Estimates from a network trained on simulations for known or invented materials (not first-principles results).

Within ML-r²SCAN shifted to the HSE06 gap, NaK(OH)Cl (P2<sub>1</sub>/m, No. 11) is found to have a refractive index extrapolated to infinite wavelength of 1.518.
Within ML-r2SCAN, YAu6Ge (Pmm2) is found to have a visible transmittance T<sub>vis</sub> at a film thickness of 10 nm of 24.5 %.
DyO<sub>2</sub>(CO<sub>3</sub>) (Imm2, No. 44) was studied in ML-r²SCAN+rVV10 shifted to the HSE06 gap, where its Abbe number equals 29.6.
ScCa4Pt5 (P4/mmm) was studied in ML-r2SCAN, where its imaginary part of the interband dielectric function at 3 eV equals 5.14.
LaPO<sub>4</sub> (lanthanum(III) phosphate) (Cmcm, No. 63) was studied in ML-r2SCAN, where its F<sub>vib</sub> including zero-point energy at 200 K equals 73.1 meV per atom.
CuIn3U2Te2 (Cm) was studied in ML-HSE06+D3, where its atomic volume equals 24.8 A^3/atom.
Co<sub>3</sub>RhAs<sub>4</sub> (P2/m, No. 10) was studied in ML-r2SCAN, where its largest principal plasma frequency equals 4.57 eV.
Within ML-r²SCAN shifted to the HSE06 gap, K3Sr5ThF17 (R3m) is found to have a birefringence at 589 nm of 0.0020.